Crystal & Space group & Method & Optical dielectric constant (real part, 633 nm) \\
\hline
As7 Mg5 Ni9 & P-6, hexagonal & ML-r2SCAN meta-GGA & 0.8 \\
Ca1 Ga1 In1 Ir1 & Pm, monoclinic & ML-r2SCAN meta-GGA & -5.1 \\